Output of a DFT surrogate for real and hypothetical materials

Task: estimate the ML-HSE06, on the structure from r2SCAN+U result for SiSnVO4 (P43, No. 78).
Answer: high-frequency dielectric constant (HSE06) 4.49

Q: What does ML-r2SCAN and r2SCAN+rVV10 give for RbLaSe2 (R-3m, No. 166)?
A: The static dielectric constant κ is 11.4.

Q: What does ML-r2SCAN give for the crystalline Zr3Lu/HfO2 interface (remark: a learned potential made the glass; this method failed a lab check)?
A: The WF_eff is 3.47 eV.

Q: What does ML-r2SCAN with HSE06 band edges give for SrVO3 on 6H-SiC(000-1) (remark: this method failed a lab check)?
A: The electron injection barrier is 2.33 eV.

Task: estimate the ML-r2SCAN+rVV10 with HSE06 band edges result for monolayer GaTe on NiSi2(110) (remark: this method failed a lab check).
Answer: electron injection barrier 0.86 eV

Q: What does ML-r2SCAN give for V2Ga5/GaN(000-1)?
A: The specific interfacial energy is 1.39 J/m2.

Task: estimate the ML-HSE06 on a learned potential's paths result for V(In) migration in In3GaAs4 (P-43m, No. 215) (ion charge: 3, path: the easiest).
Answer: migration energy ΔE_m 1.65 eV

Task: estimate the ML model of a dielectric-dependent hybrid with spin–orbit coupling result for PbZr0.75Sn0.25O3/PbZrO3 on SrSnO3(001) (remark: this method failed a lab check).
Answer: CBO (PbZrO3 relative to PbZr0.75Sn0.25O3) 0.20 eV

Q: What does ML-r2SCAN with HSE06 band edges give for the Ga(N) defect in Sr6GaN5 (P63/mcm, No. 193) (in the growth that favours it most) (remark: further charges may be stable)?
A: The ΔH_f (E_F = E_VBM + E_g/2) is 1.30 eV.

Q: What does ML-r2SCAN give for LaYPdCu (Amm2, No. 38)?
A: The bulk modulus is 68 GPa.

Q: What does ML-r2SCAN give for the LuBi24Ga7O48 (210) surface (Cm, No. 8)?
A: The VBM depth below vacuum is 5.31 eV.

Q: What does ML-r2SCAN give for Hf2Pt2AlSb (I-42d, No. 122)?
A: The clamped-ion dielectric permittivity ε(∞) is 15.2.

Q: What does ML-r2SCAN give for amorphous Si62Ca27Zr11 oxide (remark: a learned potential made the glass)?
A: The dielectric constant κ (static) is 7.7.

Q: What does ML-r2SCAN give for Ba3Al3TaTi2O14 (P321, No. 150) (remark: without LO-TO splitting)?
A: The top zone-centre optical mode is 883 1/cm.

Q: What does ML-r2SCAN give for SmZn4Ge2 (P-3m1, No. 164) (remark: 4f levels left out)?
A: The predicted band-gap energy is 0.00 eV.

Task: estimate the ML-HSE06 with spin–orbit coupling result for AlGaN (Al fraction 0.375)/InAlN (In fraction 0.0625) on GaN(0001) (remark: this method failed a lab check).
Answer: VBO (Al0.375Ga0.625N relative to In0.0625Al0.9375N) 0.27 eV

Q: What does ML-r2SCAN+rVV10 with HSE06 band edges give for Cu2ZnSnSe4(100) [I-4] covered by Ag(100) [Fm-3m] (remark: this method failed a lab check)?
A: The electron injection barrier is 0.25 eV.

Task: estimate the ML-r2SCAN with HSE06 band edges result for ScIr/F-terminated diamond(111) (remark: this method failed a lab check).
Answer: electron injection barrier 0.87 eV

Q: What does ML-r2SCAN with HSE06 band edges give for the V(As) defect in Ca2SnSiAs4 (I-4, No. 82) (remark: further charges may be stable)?
A: The trap level E_t − E_v (0/-) is 0.90 eV.

Task: estimate the ML-r2SCAN result for LaAu10Al2 (Fmmm, No. 69).
Answer: bulk resistivity at room temperature 30.4 μΩ·cm

Q: What does ML-HSE06 give for the Nb(Hf) defect in HfSnSi2O7 (C2, No. 5) (remark: further charges may be stable)?
A: The trap level E_t − E_v (+/0) is 1.86 eV.

Task: estimate the ML-HSE06 result for the S(Bi) defect in Ti2Ni2AlBi (I-42d, No. 122) (remark: further charges may be stable).
Answer: trap level E_t − E_v (+/0) 0.58 eV

Q: What does ML-r2SCAN and HSE06 give for Fr2Cu(H2As2O7)2·2H2O (P-1)?
A: The static dielectric constant κ is 5.85.

Task: estimate the ML-r2SCAN result for a dilute Sr impurity in Mn (I-43m, No. 217).
Answer: ΔH_sol (elemental solute reference) 2.50 eV

Task: estimate the ML-r2SCAN with HSE06 band edges result for the F(S) defect in La3CuSiS7 (P63, No. 173) (in the growth that favours it most) (remark: further charges may be stable).
Answer: ΔH_f (E_F = E_VBM + E_g/2) 0.87 eV

Task: estimate the ML-r2SCAN result for SiO2/HfO2 (amorphous, oxide dipole layer with Ga/Y = 75/25) (remark: a learned potential made the glass; this method failed a lab check; the HfO2 is largely crystalline).
Answer: V_t shift -0.034 V

Task: estimate the ML-r2SCAN result for a dilute Nb impurity in In (I4/mmm, No. 139).
Answer: ΔH_sol (elemental solute reference) 1.20 eV

Task: estimate the ML-HSE06 with spin–orbit coupling result for GaAs0.4375Sb0.5625/In0.125Al0.3125Ga0.5625As on InP(001) (remark: this method failed a lab check).
Answer: CBO (In0.125Al0.3125Ga0.5625As relative to GaAs0.4375Sb0.5625) -0.06 eV

Q: What does ML-r2SCAN give for Ti2In5/6H-SiC(0001)?
A: The specific interfacial energy is 1.50 J/m2.

Task: estimate the ML-HSE06 result for the Ga(S) defect in Sc4TeS5 (C2/m, No. 12) (remark: further charges may be stable).
Answer: trap level E_t − E_v (+/0) 0.62 eV

Q: What does ML-r2SCAN+rVV10 give for amorphous Ta55Zr26Bi19 oxide (remark: a learned potential made the glass)?
A: The formation energy per atom is -2.96 eV atom⁻¹.

Task: estimate the ML-HSE06 result for the AcZrO2N (110) surface (Pc, No. 7) (from the bulk band edges).
Answer: VBM depth below vacuum 4.66 eV